Surrogate-model predictions for materials that may not exist (not first-principles results):

Ni–W–Si amorphous alloy (83 at.% Ni, 6 at.% W and 11 at.% Si)
functional: ML-r2SCAN
remark: a learned potential made the glass; the modulus is about 15% above a fully relaxed glass's
elastic modulus: 134 GPa

a-SiAlBOx (Si:Al:B = 42:36:22)
functional: ML-r2SCAN+rVV10
remark: a learned potential made the glass
elastic modulus: 69 GPa

a-P-Al-O-N (cation ratio P:Al = 60:40, N/(N+O) = 0.4)
functional: ML-r2SCAN+rVV10
remark: a learned potential made the glass
elastic modulus: 135 GPa

a-CrH (atomic ratio Cr:H = 90:10, 2.833 g/cm3)
functional: ML-r2SCAN+rVV10
remark: a learned potential made the glass
elastic modulus: 229 GPa

a-C:H (58 at.% H, 1.626 g/cm3)
functional: ML-r2SCAN+rVV10
remark: a learned potential made the glass
elastic modulus: 64 GPa

amorphous Fe43B24Si33
functional: ML-r2SCAN
remark: a learned potential made the glass; the modulus is about 15% above a fully relaxed glass's
elastic modulus: 197 GPa

a-ZnInSnHfOx (Zn:In:Sn:Hf = 56:18:16:10)
functional: ML-r2SCAN+rVV10
remark: a learned potential made the glass
elastic modulus: 110 GPa

a-Zr-Al-O-N (cation ratio Zr:Al = 85:15, N/(N+O) = 0.5)
functional: ML-r2SCAN+rVV10
remark: a learned potential made the glass
elastic modulus: 152 GPa

Co–Hf–Nb–Ta amorphous alloy (78 at.% Co, 12 at.% Hf, 7 at.% Nb and 3 at.% Ta)
functional: ML-r2SCAN
remark: a learned potential made the glass; the modulus is about 15% above a fully relaxed glass's
elastic modulus: 150 GPa

amorphous C69B16Si10O5 at 2.525 g/cm³
functional: ML-r2SCAN+rVV10
remark: a learned potential made the glass
elastic modulus: 274 GPa

a-Zr-Sc-O-N (cation ratio Zr:Sc = 90:10, N/(N+O) = 0.47)
functional: ML-r2SCAN+rVV10
remark: a learned potential made the glass
elastic modulus: 150 GPa

amorphous Si68Co20Al12 oxide
functional: ML-r2SCAN+rVV10
remark: a learned potential made the glass
elastic modulus: 68 GPa

a-Si0.742C0.108N0.151:H (7 at.% H, 2.253 g/cm3)
functional: ML-r2SCAN+rVV10
remark: a learned potential made the glass
elastic modulus: 119 GPa

a-Ge–Te–Se–S (40 at.% Ge, 16 at.% Te, 14 at.% Se and 30 at.% S)
functional: ML-r2SCAN+rVV10
remark: a learned potential made the glass
elastic modulus: 23.5 GPa

amorphous Ge15Sb20Te65
functional: ML-r2SCAN+rVV10
remark: a learned potential made the glass
elastic modulus: 21.4 GPa

a-In–Si–Te–Se (6 at.% In, 20 at.% Si, 15 at.% Te and 59 at.% Se)
functional: ML-r2SCAN+rVV10
remark: a learned potential made the glass
elastic modulus: 14.6 GPa

amorphous bismuth barium oxide (Ba/(Bi+Ba) = 0.2)
functional: ML-r2SCAN+rVV10
remark: a learned potential made the glass
elastic modulus: 34.6 GPa

Co–Ta–Zr amorphous alloy (85 at.% Co, 9 at.% Ta and 6 at.% Zr)
functional: ML-r2SCAN
remark: a learned potential made the glass; the modulus is about 15% above a fully relaxed glass's
elastic modulus: 157 GPa

amorphous Zn64Ge22Sn14 oxide
functional: ML-r2SCAN+rVV10
remark: a learned potential made the glass
elastic modulus: 93 GPa

a-Ni–Si–O (34 at.% Ni, 60 at.% Si and 6 at.% O, 2.349 g/cm3)
functional: ML-r2SCAN+rVV10
remark: a learned potential made the glass
elastic modulus: 127 GPa

amorphous silicon yttrium aluminum oxide (Y/(Si+Y+Al) = 0.15, Al/(Si+Y+Al) = 0.06)
functional: ML-r2SCAN+rVV10
remark: a learned potential made the glass
elastic modulus: 71 GPa

a-Hf-Si-O-N (cation ratio Hf:Si = 64:36, N/(N+O) = 0.44)
functional: ML-r2SCAN+rVV10
remark: a learned potential made the glass
elastic modulus: 152 GPa

amorphous Zr66Y17Al17
functional: ML-r2SCAN
remark: a learned potential made the glass; the modulus is about 15% above a fully relaxed glass's
elastic modulus: 69 GPa

a-Ge–As–Te–Se (11 at.% Ge, 5 at.% As, 54 at.% Te and 30 at.% Se)
functional: ML-r2SCAN+rVV10
remark: a learned potential made the glass
elastic modulus: 17.2 GPa

amorphous Fe81B9Co10
functional: ML-r2SCAN
remark: a learned potential made the glass; the modulus is about 15% above a fully relaxed glass's
elastic modulus: 155 GPa

a-Si–C–O–H (59 at.% Si, 18 at.% C, 7 at.% O and 16 at.% H, 1.943 g/cm3)
functional: ML-r2SCAN+rVV10
remark: a learned potential made the glass
elastic modulus: 76 GPa

a-LaTeTiOx (La:Te:Ti = 53:40:7)
functional: ML-r2SCAN+rVV10
remark: a learned potential made the glass
elastic modulus: 56 GPa

amorphous silicon aluminum germanium oxide (Al/(Si+Al+Ge) = 0.11, Ge/(Si+Al+Ge) = 0.08)
functional: ML-r2SCAN+rVV10
remark: a learned potential made the glass
elastic modulus: 67 GPa

amorphous tantalum silicon aluminum oxide (Si/(Ta+Si+Al) = 0.13, Al/(Ta+Si+Al) = 0.04)
functional: ML-r2SCAN+rVV10
remark: a learned potential made the glass
elastic modulus: 87 GPa

amorphous Si48Mg27Al25 oxide
functional: ML-r2SCAN+rVV10
remark: a learned potential made the glass
elastic modulus: 94 GPa

a-AlGeHfSiOx (Al:Ge:Hf:Si = 47:28:15:10)
functional: ML-r2SCAN+rVV10
remark: a learned potential made the glass
elastic modulus: 115 GPa

amorphous hafnium barium oxide (Ba/(Hf+Ba) = 0.13)
functional: ML-r2SCAN+rVV10
remark: a learned potential made the glass
elastic modulus: 123 GPa